Machine-learning estimates, not calculations

Formula, Space group, Case, Theory, Binding energy of the neutral pair [eV]
monoclinic HfO2, P21/c, Be_Hf-Cu_i pair, surrogate HSE06, 7.19